# Machine-learning estimates (not first-principles results)

ML-r2SCAN run on Th₃Sc₂₃Sb₂N₂₄ (P-1) finished: bulk resistivity at room temperature = 41 micro-ohm cm